Rough figures, taken from calculations and perturbed at random

formula; space group; system; functional; remark; result
c-Si; -; Sn–vacancy pair; approximate HSE06; at or just beyond a band edge in HSE06; transition level above valence band (+2/+1) 0.11 eV
α-quartz SiO2; -; S-for-O substitution neighboring a F-for-O substitution; approximate HSE06; "F_O–S_O(+1) has rearranged away from the named sites; the host may rearrange around F_O–S_O(+2)"; transition level above valence band (+2/+1) 0.56 eV
HfO2; Pca21; Sr-for-Hf substitution neighboring a Mg-for-Hf substitution; approximate HSE06; "the host may rearrange around Mg_Hf–Sr_Hf(0); the host may rearrange around Mg_Hf–Sr_Hf(-2)"; transition level above valence band (0/-2) 1.83 eV
hexagonal GaN; -; Ga vacancy neighboring a Cd-for-Ga substitution; approximate HSE06; "Cd_Ga–v_Ga(-4) may not be converged; Cd_Ga–v_Ga can rearrange into a lower defect"; transition level above valence band (-3/-4) 3.09 eV